Q: What does ML-r2SCAN and r2SCAN+rVV10 give for Al₂Te₃W₂Se₄ (#4)?
A: The optical dielectric constant is 9.8.

Q: What does ML-HSE06+SOC give for InₓAl₁₋ₓP (x = 0.5)/InₓGa₁₋ₓP (x = 0.375), (001) orientation, at the in-plane lattice constant of AlAs₀.₇₅P₀.₂₅ (remark: this method failed a lab check)?
A: The E_v(In₀.₅Al₀.₅P) - E_v(In₀.₃₇₅Ga₀.₆₂₅P) is -0.28 eV.